Estimates from a network trained on simulations.

| Crystal | Theory | Remark | Result |
|---|---|---|---|
| Ca0.5Pb0.5HfO3/K0.5Ag0.5Ta0.5Sb0.5O3 interface, (001) orientation, at the in-plane lattice constant of KNbO3 | an ML model of a dielectric-dependent hybrid + SOC | this method failed a lab check | valence-band offset (Ca0.5Pb0.5HfO3 minus K0.5Ag0.5Ta0.5Sb0.5O3) 1.14 eV |
| KTaO3/La0.5Y0.5ScO3 interface, (001) orientation, at the in-plane lattice constant of CaZrO3 | an ML model of a dielectric-dependent hybrid + SOC | this method failed a lab check | valence-band offset (KTaO3 minus La0.5Y0.5ScO3) -0.02 eV |